Estimated by a model fitted to DFT

We ran ML-estimated HSE06 on an interstitial Co atom with the Ge_Ga substitutional defect as its nearest neighbour in hexagonal GaN and found that its binding energy (positive if they attract) (Ge_Ga(+1) + Co_i(+1) + 2 e⁻ → Ge_Ga–Co_i(0)) is -0.36 eV.

When migration of interstitial Si in LiTaO3 (R3c) (rhombohedral, charge +4) is calculated with estimated HSE06, the hopping barrier for long-range diffusion is 2.44 eV.

We ran ML-predicted HSE06 on mobile interstitial Bi carrying total charge +1 in 4H-SiC and found that its long-range migration barrier is 2.83 eV.

We ran ML-estimated HSE06 on I substituting for O next to Na at a Sn site in cassiterite (SnO2) (remark: shallow levels aren't counted) and found that its transition level above valence band (+3/+1) is 0.75 eV.

When the Cu_i-N_i pair in Si-I is calculated with ML-predicted HSE06, the binding energy (positive if they attract) (Cu_i(+1) + N_i(-1) → Cu_i–N_i(0)) is 1.48 eV.

When a complex of an extra Co atom between lattice sites and the Li interstitial at nearest-neighbour separation in monoclinic Ga2O3 is calculated with ML-estimated HSE06, the binding energy of the pair in charge state +2 is -0.28 eV.

When the Be_i-Si_i complex in zircon (ZrSiO4) is calculated with ML-HSE06 (remark: shallow levels aren't counted), the transition level above valence band (+6/+4) is 3.01 eV.

We ran ML-predicted HSE06 on the Sn_Al substitutional defect as a nearest neighbour of a single Ti atom replacing Al in wurtzite AlN (P63mc) (remark: shallow levels aren't counted) and found that its 0/-1 charge-state transition energy above the VBM is 4.3 eV.

We ran ML-predicted HSE06 on B_int in the 0 charge state in zinc-blende CdTe and found that its rate-limiting migration barrier is 0.89 eV.

When substitutional Te on the O sublattice beside Sn on the Si site in alpha-quartz SiO2 (P3221) is calculated with estimated HSE06 (remark: shallow levels aren't counted), the -1/-2 level, VBM-referenced is 7.46 eV.

When the N_O-P_Zr pair in monoclinic ZrO2 is calculated with estimated HSE06, the complex binding energy, N_O(+4) + P_Zr(+1) → N_O–P_Zr(+5) is 1.18 eV.

When Pt_int(+2) in MgO (Fm-3m) (rock-salt) is calculated with estimated r2SCAN, the migration barrier is 1.29 eV.

We ran ML-HSE06 on a complex of Hf replacing an Y atom and a Mo atom occupying an Y site in cubic Y2O3 (remark: shallow levels aren't counted) and found that its transition level for +1/0 relative to the VBM is 4.69 eV.

When a vacancy of O next to interstitial Fe in wurtzite ZnO is calculated with ML-estimated HSE06, the binding energy (attraction positive) for v_O(0) + Fe_i(+1) → v_O–Fe_i(+1) is 0.54 eV.

We ran ML-estimated HSE06 on Sn on Ge's site next to interstitial K in alpha-Ge and found that its binding energy for all-neutral constituents is 0.06 eV.

We ran ML-estimated HSE06 on the first-neighbour pair formed by H on the Si sublattice and an interstitial H atom in SiGe, ordered as zinc blende (the real alloy is random) and found that its binding energy (positive if they attract) (H_Si(-2) + H_i(+1) → H_Si–H_i(-1)) is 1.83 eV.